Surrogate-model predictions

formula & space group & case & method & remark & result \\
\hline
α-quartz SiO2 & P3221, No. 154 & pair made of an Y atom occupying a Si lattice site and interstitial F (Y_Si–F_i) & ML-HSE06 & - & complex binding energy for Y_Si^{0} + F_i^{0} ⇌ (Y_Si–F_i)^{0} (energy released on pairing) 1.78 eV \\
GaP & - & pair made of a Ba atom occupying a Ga lattice site and a Si atom occupying a Ga lattice site (BaGa–SiGa) & ML-estimated HSE06 & - & complex binding energy for EF at the VBM (energy released on pairing) 0.16 eV \\
ZnO & - & pair made of a C atom occupying an O lattice site and a Na atom occupying a Zn lattice site (CO–NaZn) & ML-estimated HSE06 & - & complex binding energy for neutral defects (energy released on pairing) 1.64 eV \\
β-Si3N4 & - & B hopping between interstitial positions, +3 charge state & ML-estimated r2SCAN & - & migration barrier 0.64 eV \\
HfO2 & Pca21 & Be on Hf's site next to C on O's site & estimated HSE06 & - & complex binding energy for Be_Hf^{2-} + C_O^{4+} ⇌ (Be_Hf–C_O)^{2+} (energy released on pairing) 4.33 eV \\
3C-SiC & - & pair made of a B atom occupying a Si lattice site and a Co atom occupying a Si lattice site (BSi–CoSi) & ML-HSE06 & shallow levels aren't counted & E(0/1-) - E_VBM 1.17 eV \\
tetragonal SrTiO3 & I4/mcm & interstitial Li next to interstitial N & estimated HSE06 & - & complex binding energy for Li_i^{1+} + N_i^{1-} ⇌ (Li_i–N_i)^{0} (energy released on pairing) 0.18 eV \\
sphalerite (ZnS) & - & pair made of an Ag atom occupying a Zn lattice site and a C atom occupying a Zn lattice site (AgZn–CZn) & ML-HSE06 & - & complex binding energy for Ag_Zn^{0} + C_Zn^{2+} ⇌ (Ag_Zn–C_Zn)^{2+} (energy released on pairing) 0.57 eV \\